These notes report only estimates from a machine-learned model of what the named methods would give, not calculations or measurements. Some random noise has been added.

Method: ML-r2SCAN+rVV10; property: relaxed separation energy per unit area; structure: the Ni(001)/rutile-type RuO2(100) junction incorporating C at 7.2 atoms per nm² (remark: this method has passed no lab check, and failed one on pairs that react); value: 1.7 J/m2.
Question: For VB(101) (CrB structure) covered first with an amount of Cl equivalent to 3/4 ML and then with Cu(111) (remark: this method has passed no lab check, and failed one on pairs that react), what is the relaxed adhesion energy (work per area to split the interface, minimized over which surface keeps the impurity) in ML-r2SCAN+rVV10? Answer: 1.8 J/m2.
This section concerns CuPd(110) bonded to delafossite-type PtCoO2(11-20) with Cl at a coverage of 1/3 ML in between (remark: not checked against measurements), whose interfacial work of separation (both surfaces relaxed, impurity retained by the one that binds it more strongly) in ML-r2SCAN is 0.54 J/m2.
The short answer is that the ML-r2SCAN+rVV10 relaxed adhesion energy (work per area to split the interface, minimized over which surface keeps the impurity) for Mo2B(101) (CuAl2 structure) covered first with N at an areal density of 10.8 nm^-2 and then with Sn(100) (remark: this method has passed no lab check, and failed one on pairs that react) is 1.3 J/m2.
With ML-r2SCAN, the relaxed separation energy per unit area for the Ba(110)/TiC(110) (rock salt structure) interface with 1/3 ML of N (remark: not checked against measurements) is about 1.8 J/m².
The value we adopt for the ML-r2SCAN+rVV10 work of adhesion (energy per area to part the interface into relaxed surfaces, leaving the impurity where the energy is lower) of Rh(001)/polar orthorhombic hafnia-type ZrO2(100) with F at a dose of 6.8e14 cm^-2 between film and substrate (remark: this method failed a lab check: a work of adhesion's change between two substrates) is 2.3 J/m².
In the ML-r2SCAN description of a film of Sc(0001) on CrB-type VB(111) with F impurities at 1.3e15 cm⁻² at the interface (remark: not checked against measurements), the relaxed work of adhesion is about 2.4 J/m2.
[ML-r2SCAN] The separation energy per unit area (after relaxation, impurity kept on the side that minimizes the energy) for a film of Ag(001) on Ti2N(101) (anti-rutile structure) with 4.7 atoms of N per square nanometre at the interface (remark: not checked against measurements) is 1.94 J/m2.
